# Properties predicted by machine learning for known or invented materials

ML MoS2 with an amorphous AlBO3 overlayer | ML-r2SCAN with hybrid band edges (remark: a learned potential made the glass; this method failed a lab check) | conduction band offset (CBO, barrier for electrons) 2.81 eV
P2Sb3Sc12SiSn6 [R-3m] | ML-r2SCAN meta-GGA | modulus of rigidity (G) 41.4 GPa